Estimated by a model fitted to DFT

crystal	functional	remark	work of separation [J/m²]
Fm-3m HgPo(100) on Fd-3m Si(100)	surrogate r2SCAN+rVV10	this method failed a lab check: work of separation	1.47
I4/m Nb4N5(100) on P-3m1 CaMg2N2(0001)	surrogate r2SCAN+rVV10	this method failed a lab check: work of separation	1.39
orthorhombic scandium monogermanide (010)/rhombohedral arsenic(0001) junction	surrogate r2SCAN+rVV10	-	1.06
tetragonal titanium trialuminide (001)/cubic zirconium carbide (100) junction	surrogate r2SCAN+rVV10	-	2.5
Cmcm Sr3Sn2O7(100) on F-43m LiAlSi(100)	surrogate r2SCAN+rVV10	-	2.07
hexagonal scandium oxysulfide (0001)/rhombohedral Sb2Te2Se(0001) junction	surrogate r2SCAN+rVV10	-	0.24
monoclinic niobium diarsenide (20-1)/orthorhombic calcium hydride (100) junction	surrogate r2SCAN+rVV10	this method failed a lab check: work of separation	1.51
Co(0001) on Si-ended Ti3SiC2(0001) (312 MAX structure)	surrogate r2SCAN+rVV10	this method has passed no lab check, and failed one on pairs that react	4.44
tetragonal PdHg(110)/orthorhombic molybdenum digermanide (101) junction	surrogate r2SCAN+rVV10	-	2.31
cubic LaRu2(100)/tetragonal Cr5B3(101) junction	surrogate r2SCAN+rVV10	-	4.76
Pa-3 PdAs2(100) on Fd-3m NdMg2(110)	surrogate r2SCAN+rVV10	-	2.53
rhombohedral PtTe(0001)/orthorhombic SrCaGe(100) junction	surrogate r2SCAN+rVV10	this method failed a lab check: work of separation	0.99
hexagonal dihafnium sulfide (0001)/cubic zirconium dodecaboride (111) junction	surrogate r2SCAN+rVV10	-	6.32
P6/mmm NbAu2(11-20) on Fm-3m TaC(100)	surrogate r2SCAN+rVV10	-	2.66
rhombohedral nickel carbide (11-23)/cubic LuMg(110) junction	surrogate r2SCAN+rVV10	-	4.04
Pm-3m TiRe(110) on I-4 Ni3P(100)	surrogate r2SCAN+rVV10	-	4.91